Machine-learning estimates for possibly hypothetical materials (not calculations).

With ML-r2SCAN meta-GGA, we obtain for Sc2Ga2Sn2O3 (R3m) (remark: without LO-TO splitting) an ω_max(Γ) of 506 cm⁻¹.

Calculations on Sr3MgZr2O9 (P63/mmc) with ML-r2SCAN meta-GGA (remark: without LO-TO splitting) yield an ω_max(Γ) of 840 cm⁻¹.

Calculations on Tl2RhOCl5 (Cmcm) with ML-r2SCAN+rVV10 (remark: without LO-TO splitting) yield an ω_max(Γ) of 752 cm⁻¹.

With ML-r2SCAN+rVV10, we obtain for Hg2I3Cl (Pmm2) (remark: without LO-TO splitting) an ω_max(Γ) of 203 cm⁻¹.

With ML-r2SCAN meta-GGA, we obtain for Li2PaF6 (P-31m) (remark: without LO-TO splitting) an ω_max(Γ) of 518 cm⁻¹.

Calculations on SrFH (P6/m) with ML-r2SCAN meta-GGA (remark: without LO-TO splitting) yield an ω_max(Γ) of 1010 cm⁻¹.

Calculations on Y2Mg2O5 (Pnma) with ML-r2SCAN meta-GGA (remark: without LO-TO splitting) yield an ω_max(Γ) of 689 cm⁻¹.

With ML-r2SCAN+rVV10, we obtain for Sr5La2Cu2Te2Se9 (P-1) (remark: without LO-TO splitting) an ω_max(Γ) of 206 cm⁻¹.